Estimates, from a fitted model

<!-- NbO2PSr ML-estimated E_g: 0.15 eV -->